Output of a DFT surrogate for known or invented materials (not first-principles results)

At the ML model of a dielectric-dependent hybrid + spin-orbit coupling level, the AgNbO3–SrSn0.5Ti0.5O3 heterointerface, coherently strained to (001)-oriented LaScO3 (remark: this method failed a lab check) shows a conduction band offset ΔEc (positive if lower in AgNbO3) of 1.7 eV. At the ML model of a dielectric-dependent hybrid + spin-orbit coupling level, the AgNbO3–KNb0.25Sb0.75O3 heterointerface, coherently strained to (001)-oriented GdScO3 (remark: this method failed a lab check) shows a conduction band offset ΔEc (positive if lower in AgNbO3) of -0.3 eV. According to an ML model of a dielectric-dependent hybrid + spin-orbit coupling, the β-Al0.75In0.25GaO3–β-Al1.25Ga0.75O3 heterointerface, coherently strained to (010)-oriented β-Al0.5Ga1.5O3 (remark: this method failed a lab check) has a conduction band offset ΔEc (positive if lower in β-Al0.75In0.25GaO3) of 0.8 eV. At the ML model of a dielectric-dependent hybrid + spin-orbit coupling level, the Sr0.5Ca0.5Zr0.75Hf0.25O3–PbTiO3 heterointerface, coherently strained to (001)-oriented Ba0.5Pb0.5TiO3 (remark: this method failed a lab check) shows a conduction band offset ΔEc (positive if lower in Sr0.5Ca0.5Zr0.75Hf0.25O3) of -2.1 eV. According to an ML model of a dielectric-dependent hybrid + spin-orbit coupling, the Sr0.5Pb0.5SnO3–LaScO3 heterointerface, coherently strained to (001)-oriented BaSnO3 (remark: this method failed a lab check) has a conduction band offset ΔEc (positive if lower in Sr0.5Pb0.5SnO3) of 2.5 eV. At the ML model of a dielectric-dependent hybrid + spin-orbit coupling level, the La0.5Bi0.5AlO3–NaSbO3 heterointerface, coherently strained to (001)-oriented CaTiO3 (remark: this method failed a lab check) shows a conduction band offset ΔEc (positive if lower in La0.5Bi0.5AlO3) of -1.5 eV. At the ML model of a dielectric-dependent hybrid + spin-orbit coupling level, the β-Al0.25In0.5Ga1.25O3–β-Al1.5Ga0.5O3 heterointerface, coherently strained to (−201)-oriented β-Ga2O3 (remark: this method failed a lab check) shows a conduction band offset ΔEc (positive if lower in β-Al0.25In0.5Ga1.25O3) of 1.3 eV. At the ML model of a dielectric-dependent hybrid + spin-orbit coupling level, β-Al0.25In0.5Ga1.25O3/β-Al0.75Ga1.25O3 on β-Al0.25Ga1.75O3(−201) (remark: this method failed a lab check) shows a conduction band offset ΔEc (positive if lower in β-Al0.25In0.5Ga1.25O3) of 0.7 eV. At the ML model of a dielectric-dependent hybrid + spin-orbit coupling level, the Sr0.5Ca0.5SnO3–KNbO3 heterointerface, coherently strained to (001)-oriented Y0.5Bi0.5ScO3 (remark: this method failed a lab check) shows a conduction band offset ΔEc (positive if lower in Sr0.5Ca0.5SnO3) of -1.1 eV. At the ML model of a dielectric-dependent hybrid + spin-orbit coupling level, the CaSn0.5Ti0.5O3–Ba0.5Sr0.5TiO3 heterointerface, coherently strained to (001)-oriented KNbO3 (remark: this method failed a lab check) shows a conduction band offset ΔEc (positive if lower in CaSn0.5Ti0.5O3) of -1.1 eV. According to an ML model of a dielectric-dependent hybrid + spin-orbit coupling, PbHfO3/PbZrO3 on SrTiO3(001) (remark: this method failed a lab check) has a conduction band offset ΔEc (positive if lower in PbHfO3) of 0.2 eV. At the ML model of a dielectric-dependent hybrid + spin-orbit coupling level, Ba0.5Pb0.5Hf0.25Sn0.75O3/AgTaO3 on CaTiO3(001) (remark: this method failed a lab check) shows a conduction band offset ΔEc (positive if lower in Ba0.5Pb0.5Hf0.25Sn0.75O3) of -0.6 eV. At the ML model of a dielectric-dependent hybrid + spin-orbit coupling level, the SrZr0.25Hf0.75O3–PbTiO3 heterointerface, coherently strained to (001)-oriented SrHf0.25Ti0.75O3 (remark: this method failed a lab check) shows a conduction band offset ΔEc (positive if lower in SrZr0.25Hf0.75O3) of -2.3 eV. At the ML model of a dielectric-dependent hybrid + spin-orbit coupling level, BaTiO3/Ba0.5Pb0.5TiO3 on PbTiO3(001) (remark: this method failed a lab check) shows a conduction band offset ΔEc (positive if lower in BaTiO3) of 0.0 eV. At the ML model of a dielectric-dependent hybrid + spin-orbit coupling level, β-Al0.25In0.25Ga1.5O3/β-AlIn0.25Ga0.75O3 on β-Al0.75Ga1.25O3(010) (remark: this method failed a lab check) shows a conduction band offset ΔEc (positive if lower in β-Al0.25In0.25Ga1.5O3) of 0.7 eV. According to an ML model of a dielectric-dependent hybrid + spin-orbit coupling, the La0.5Y0.5Al0.5Sc0.5O3–Ca0.5Pb0.5SnO3 heterointerface, coherently strained to (001)-oriented BaSn0.5Ge0.5O3 (remark: this method failed a lab check) has a conduction band offset ΔEc (positive if lower in La0.5Y0.5Al0.5Sc0.5O3) of -2.3 eV. At the ML model of a dielectric-dependent hybrid + spin-orbit coupling level, the β-Al0.75In0.25GaO3–β-Al1.25In0.25Ga0.5O3 heterointerface, coherently strained to (001)-oriented β-Al0.25Ga1.75O3 (remark: this method failed a lab check) shows a conduction band offset ΔEc (positive if lower in β-Al0.75In0.25GaO3) of 0.2 eV. At the ML model of a dielectric-dependent hybrid + spin-orbit coupling level, β-Al0.75Ga1.25O3/β-Al1.25In0.25Ga0.5O3 on β-Al0.75In0.5Ga0.75O3(−201) (remark: this method failed a lab check) shows a conduction band offset ΔEc (positive if lower in β-Al0.75Ga1.25O3) of 0.2 eV. At the ML model of a dielectric-dependent hybrid + spin-orbit coupling level, the SrTiO3–PbSnO3 heterointerface, coherently strained to (001)-oriented KTaO3 (remark: this method failed a lab check) shows a conduction band offset ΔEc (positive if lower in SrTiO3) of 0.0 eV. According to an ML model of a dielectric-dependent hybrid + spin-orbit coupling, LaScO3/SrSnO3 on Ba0.5Sr0.5Hf0.25Sn0.75O3(001) (remark: this method failed a lab check) has a conduction band offset ΔEc (positive if lower in LaScO3) of -2.6 eV. At the ML model of a dielectric-dependent hybrid + spin-orbit coupling level, the KNbO3–SrSn0.25Ti0.75O3 heterointerface, coherently strained to (001)-oriented La0.5Bi0.5Al0.75Sc0.25O3 (remark: this method failed a lab check) shows a conduction band offset ΔEc (positive if lower in KNbO3) of 0.9 eV. At the ML model of a dielectric-dependent hybrid + spin-orbit coupling level, β-Al0.75In0.5Ga0.75O3/β-Al1.25Ga0.75O3 on β-Al0.75Ga1.25O3(010) (remark: this method failed a lab check) shows a conduction band offset ΔEc (positive if lower in β-Al0.75In0.5Ga0.75O3) of 1.5 eV. According to an ML model of a dielectric-dependent hybrid + spin-orbit coupling, the PbHfO3–KNbO3 heterointerface, coherently strained to (001)-oriented LaGa0.25In0.75O3 (remark: this method failed a lab check) has a conduction band offset ΔEc (positive if lower in PbHfO3) of -1.2 eV. According to an ML model of a dielectric-dependent hybrid + spin-orbit coupling, the KNbO3–CaTiO3 heterointerface, coherently strained to (001)-oriented NaNbO3 (remark: this method failed a lab check) has a conduction band offset ΔEc (positive if lower in KNbO3) of 1.0 eV.